Crystal; Space group; Case; Functional; Remark; Result
Cs4 S8 Sn3; C2/c, #15; (110) facet; ML-r2SCAN; -; IP 4.81 eV
Ag2 Fe5 Ir5; P312, #149; -; ML-r2SCAN; -; predicted energy gap 0.00 eV
cubic Nb (100)/monoclinic Y2SiO5 (11-1) contact, coincidence cell 2; -; -; ML-r2SCAN+rVV10 with HSE06 band edges; this method failed a lab check; Schottky barrier to the conduction band 1.60 eV
Ca2 O6 Ru1 Te1; P-1, #2; -; ML-r2SCAN+U and HSE06; -; εs 18.7
In0.375Ga0.625As0.8125Sb0.1875/Mg0.6875Cd0.3125S heterojunction, coherently strained to (001)-oriented GaSb; -; -; ML-HSE06 + SOC; this method failed a lab check; barrier height for electrons going from In0.375Ga0.625As0.8125Sb0.1875 to Cd0.3125Mg0.6875S 0.81 eV
Cu1 In2 Na1 Se4; I-4, #82; -; an ML model of an optimally tuned hybrid with spin-orbit coupling; -; predicted energy gap 1.45 eV
C1 O5 Sr2 V1; I-42m, #121; -; ML-HSE06; -; predicted energy gap 3.05 eV
cubic Th3P4 (110) on top of orthorhombic SrSn (010); -; -; ML-r2SCAN+rVV10; this method failed a lab check; work of separation 1.13 J m⁻²
monoclinic TaSb2 (001)/hexagonal ZnS (10-10) [4H polytype] contact; -; -; ML-r2SCAN+rVV10 with HSE06 band edges; this method failed a lab check; Schottky barrier to the conduction band 1.32 eV
As4 Ca2 Ti1 Zr1; P-1, #2; -; ML-r2SCAN+rVV10; -; modulus of elasticity in shear 49 GPa
Ir1 Si2 Ti2; C2/m, #12; -; ML-r2SCAN; -; modulus of elasticity in shear 86 GPa
As1 Au5 In1; P4/mmm, #123; -; ML-r2SCAN, quasi-harmonic to first order; -; r²SCAN orientation-averaged coefficient of linear thermal expansion at 300 K 19.5 ×10⁻⁶ K⁻¹
Al13 Sb7 Te12; P21, #4; -; ML-HSE06+D3; -; predicted energy gap 1.74 eV
cubic PrMg2 (110)/cubic ZnRh2O4 (110) contact; -; -; ML-r2SCAN+rVV10 with HSE06 band edges; "this method failed a lab check; 4f levels left out"; Schottky barrier to the conduction band 1.12 eV
a-Ge2Nd2O7 gate dielectric on 1L-WS2; -; -; ML-r2SCAN with hybrid band edges; "a learned potential made the glass; this method failed a lab check; 4f levels left out"; electron tunneling barrier 1.87 eV
Fe2O2S; P-3m1; -; ML-HSE06; -; predicted energy gap 1.66 eV